Estimated by a model fitted to DFT

Compound; Theory; Interface separation energy [J/m²]
tetragonal Ti5Te4(110)/orthorhombic Nb3B4(001) interface; ML-predicted r2SCAN+rVV10; 2.11
tetragonal Mo5Ge3(100)/orthorhombic TiGe2(111) interface; ML-predicted r2SCAN+rVV10; 2.6